Values estimated by a neural network for possibly hypothetical materials (not calculations).

We ran ML-r²SCAN with HSE06 band edges on CaGe2 on a 3C-SiC(001) substrate (remark: this method failed a lab check) and found that its Schottky barrier height for electrons is 0.35 eV.
We ran ML-r²SCAN+rVV10 with HSE06 band edges on monolayer BiOCl on Cu(111) (remark: this method failed a lab check) and found that its Schottky barrier height for electrons is -0.25 eV.
We ran ML-PBEsol+U on MnSn2F12 (P-62m) and found that its static dielectric constant κ is 5.91.
We ran ML-r²SCAN with hybrid band edges on the a-Ti0.6Hf0.4O2/3C-SiC interface (remark: a learned potential made the glass; this method failed a lab check) and found that its conduction band discontinuity (Ti0.6Hf0.4O2 relative to 3C-SiC) is 1.11 eV.